A fitted model's guesses for materials that may not exist.

compound  symmetry  case  functional  remark  result
BI3  Cmc21  -  ML-r2SCAN+rVV10  -  effective mass of holes 2.17 m_e
amorphous Ga68Y5Si11Te16 (at.%)  -  -  ML-r2SCAN with HSE06's shift  a learned potential made the glass; this method failed a lab check  estimated E_Tauc 0.95 eV
HoS3  P63/mmc  (0001) surface  ML-RPBE  -  energy of oxygen adsorption with the revised Perdew–Burke–Ernzerhof (RPBE) functional 1.56 eV
CoGa on Ge(001)  -  -  ML-DFT-r2SCAN  -  interface energy E_int 0.86 J/m²
Cu5(NH3)4(FN)6  P21/c  -  ML-r2SCAN+rVV10  -  E_form -0.58 eV per atom
SrLu2S4  Pnma  (001) surface, from the bulk band edges  ML-DFT-HSE06  -  ionization energy 6.31 eV
GeNb4O12(10-2) slab  P-1  -  ML-r2SCAN+rVV10  -  ionization energy 7.71 eV
Cu9Ag14P8AuSe32  C2/c  -  ML-DFT-r2SCAN  -  effective mass of holes 1.96 m_e
BaZnP2O7  P-1  oxygen-site nitrogen  ML-r2SCAN with HSE06 band edges  further charges may be stable  (0/1−) CTL above the VBM 2.37 eV
Na3TiV3O8  C2/m  -  ML-r2SCAN+U  -  electron effective mass m* 3.5 m_e
LiZnRhF6  P42nm  -  ML-PBE0  -  total (electronic + ionic) dielectric constant 5.99
C in Al at 650 K  -  -  ML-DFT-r2SCAN  -  ΔG_seg (bulk → GB) -0.47 eV
amorphous Si89Ta11 oxynitride with 26% N  -  -  ML-DFT-r2SCAN  a learned potential made the glass  ΔE_form -2.32 eV per atom
Cs2AgBi  Cmcm  -  ML-DFT-HSE06  -  estimated band gap 1.41 eV
ThSiBi(001) slab  I4/mmm  -  ML-DFT-r2SCAN  -  work function Φ 4.38 eV
La8Hf7B4C10N(110) slab  C2/m  -  ML-DFT-r2SCAN  -  work function Φ 2.63 eV